Estimates from a network trained on simulations for known or invented materials:

Within ML-r²SCAN, Sc7Ti8Sb3C9 in Cmmm is found to have an estimated band gap of 0.00 eV.